A fitted model's guesses for possibly hypothetical materials (not first-principles results).

Pm<sub>2</sub>Al<sub>6</sub>TlSi<sub>3</sub>Te<sub>4</sub> in P-3m1 was studied in ML-DFT-HSE06 (remark: 4f levels left out), where its predicted band gap equals 0.00 eV.
Bi3InO6 in Ia-3 was studied in ML-DFT-HSE06, where its predicted band gap equals 3.16 eV.
Within ML-DFT-HSE06, NdOSb in P6<sub>3</sub>/mmc (remark: 4f levels left out) is found to have a predicted band gap of 0.00 eV.
Within ML-DFT-HSE06, rubidium yttrium tin chloride (RbYSnCl<sub>6</sub>) in P312 is found to have a predicted band gap of 4.73 eV.
Within ML-DFT-HSE06, C<sub>22</sub>H<sub>38</sub>F<sub>6</sub>CaN<sub>8</sub>O<sub>4</sub>P in P-1 is found to have a predicted band gap of 3.41 eV.
Cs4Pd2RuF12 in Amm2 was studied in ML-DFT-HSE06, where its predicted band gap equals 2.53 eV.
Within ML-DFT-HSE06, scandium titanium tin oxide (Sc<sub>2</sub>TiSnO<sub>6</sub>) in Pm is found to have a predicted band gap of 3.04 eV.
Within ML-DFT-HSE06, lead gallium oxide (Pb<sub>3</sub>Ga<sub>4</sub>O<sub>12</sub>) in P-1 is found to have a predicted band gap of 1.52 eV.
radium indium oxide (Ra<sub>2</sub>In<sub>2</sub>O<sub>5</sub>) in Ima2 was studied in ML-DD-RSH-CAM with spin-orbit coupling, where its predicted band gap equals 2.96 eV.
Within ML-DFT-HSE06, Li<sub>8</sub>Ni<sub>3</sub>Ca<sub>3</sub>CuIn<sub>3</sub>N<sub>12</sub> in P2<sub>1</sub> is found to have a predicted band gap of 1.13 eV.
Within ML-DD-r²SCANH with spin-orbit coupling, InCdSrCuSe4 in Pc is found to have a predicted band gap of 1.71 eV.
strontium lanthanum indium sulfide (SrLaInS<sub>4</sub>) in Pmc2<sub>1</sub> was studied in ML-DFT-HSE06, where its predicted band gap equals 2.44 eV.
Within ML-DD-r²SCANH with spin-orbit coupling, WTe<sub>3</sub>O<sub>12</sub> in P2 is found to have a predicted band gap of 4.34 eV.
Within ML-DFT-HSE06, MgSiO<sub>3</sub> in P2<sub>1</sub>/c is found to have a predicted band gap of 6.77 eV.
CuSbSe in Pmn2<sub>1</sub> was studied in ML-HSE06 with spin-orbit coupling, where its predicted band gap equals 0.00 eV.
GeTeS in P21/c was studied in ML-DD-RSH-CAM with spin-orbit coupling, where its predicted band gap equals 1.86 eV.